ML estimates for materials that may not exist (not first-principles results)

## ScZr2NiIr2Al3 (space group Amm2)
ML-DFT-r2SCAN results
opaque-surface solar absorptance α_sol: 42.0 %